Machine-learning estimates, not calculations

## R-3m Sr2NI(10-14) on P-31m BaSb2O6(11-20)
ML-r2SCAN+rVV10 results
work of separation: 0.77 J/m²